| crystal | theory | energy per unit interface area [J m⁻²] |
|---|---|---|
| AuIn<sub>2</sub>/BAs(110) interface | ML-r2SCAN meta-GGA | 1.3 |
| ZrGa<sub>2</sub>/AlGaN<sub>2</sub>(0001) interface | ML-r2SCAN meta-GGA | 1.2 |
| ZrNi2Ga on InAlAs2(001) | ML-r2SCAN meta-GGA | 0.3 |
| YGa<sub>6</sub>/AlSb(001) interface | ML-r2SCAN meta-GGA | 0.1 |
| Er3Si5 on CdS(10-10) | ML-r2SCAN meta-GGA | -1.0 |
| MoNi<sub>3</sub>/4H-SiC(0001) interface | ML-r2SCAN meta-GGA | 1.4 |
| MoPt<sub>2</sub>Si<sub>3</sub>/c-BN(001) interface | ML-r2SCAN meta-GGA | 3.5 |
| PdCu/6H-SiC(0001) interface | ML-r2SCAN meta-GGA | 0.9 |
| YRh2 on AlGaSb2(001) | ML-r2SCAN meta-GGA | 0.2 |
| LaZn on ZnSe(110) | ML-r2SCAN meta-GGA | -1.9 |
| V5Si3 on 3C-SiC(110) | ML-r2SCAN meta-GGA | 2.8 |
| HfRh<sub>3</sub>/CdSe(0001) interface | ML-r2SCAN meta-GGA | 0.5 |